All results below come from a machine-learned surrogate that estimates what the named method would give; none is a calculation or measurement. Some random noise has been added.

For a system consisting of a missing Zn atom adjacent to a Ni interstitial (v_Zn–Ni_i) in OZn, the ML-HSE Eb (neutral pair from neutral constituents, energy cost of separating the pair) is 5.3 eV.
Estimated binding energy (> 0 is attractive) for neutral defects for a pair made of a vacancy on the zirconium sublattice and cadmium replacing zirconium (V_Zr–Cd_Zr) in baddeleyite (ZrO2) (ML-HSE): 1.1 eV.
System: a pair made of a W substitutional on Cd and a Pt substitutional on Cd in cadmium telluride; functional: ML-HSE; binding energy Eb for neutral defects (energy cost of separating the pair): 0.7 eV.
For N substituting for S immediately neighbouring Sb occupying one S site in single-layer MoS₂, we find the ML-HSE pair binding energy (energy of the isolated neutral defects minus that of the neutral pair) to be 0.8 eV.
Based on ML-HSE, the association energy (neutral pair from neutral constituents, energy released on pairing) for a vacancy of N next to As on Al's site in wurtzite AlN (P63mc) is estimated at 2.0 eV.
This section concerns a vacancy of N next to Cl on N's site in wurtzite AlN (P63mc), whose Eb (neutral pair from neutral constituents, positive = bound) in ML-HSE is 1.92 eV.
The short answer is that the ML-HSE E_bind for neutral pair from neutral constituents (isolated defects minus complex) for the Sr-In pair (Sr(Y)–In(Y)) in cubic Y2O3 is 0.3 eV.
For the Ag-Hf pair (Agᵢ–Hfᵢ) in C (carbon) (Fd3̄m, no. 227), ML-HSE gives the binding energy (positive if they attract) (between neutral defects) as about 4.7 eV.
We report the ML-HSE complex binding energy for neutral defects (> 0 is attractive) for a defect pair of As replacing O and an interstitial W atom in fluorite CeO2 as 2.2 eV.
Property: binding energy of the complex (isolated defects minus complex) for neutral defects; system: the Pd–Al complex (Pd_Ca–Alᵢ) in fluorite calcium difluoride; ML-HSE value: about 4.3 eV.
With the ML-HSE functional, the binding energy for the nearest-neighbour pair of substitutional Ru on the W site and an empty Se lattice site in single-layer WSe₂ (remark: all defects neutral) works out to about 0.9 eV.
The predicted binding energy Eb for neutral defects (isolated defects minus complex) for a vacancy of Hf next to N on O's site in monoclinic HfO2 (P21/c), using ML-HSE, is 2.28 eV.
